Rough figures, taken from calculations and perturbed at random

approximate HSE06 gives the In_Cd–V_Te pair in zinc-blende CdTe in F-43m, cubic an association energy (In_Cd⁺¹ + V_Te⁺² ⇌ (In_Cd-V_Te)⁺³, energy released on pairing) of -0.82 eV.
approximate HSE06 predicts that the Zr_Hf–V_Hf pair in o-HfO2 in Pca21, orthorhombic (remark: Zr_Hf–v_Hf(0) has rearranged away from the named sites; the host may rearrange around Zr_Hf–v_Hf(0); Zr_Hf–v_Hf can rearrange into a lower defect; v_Hf(0) can rearrange into a lower defect; the host may rearrange around v_Hf(0); v_Hf can rearrange into a lower defect) has an association energy (Fermi level at the host's own trapped hole's level, energy released on pairing) of -0.18 eV.
approximate HSE06 predicts that the C_O–F_i pair in baddeleyite (ZrO2) (remark: C_O–F_i(+2) can rearrange into a lower defect; C_O–F_i can rearrange into a lower defect; F_i can rearrange into a lower defect) has an association energy (C_O⁺³ + F_i⁻¹ ⇌ (C_O-F_i)⁺², energy released on pairing) of 2.1 eV.
approximate HSE06 gives the F_O–La_Al pair in α-Al2O3 in R-3c, rhombohedral an association energy (neutral pair from neutral constituents, energy released on pairing) of 1.03 eV.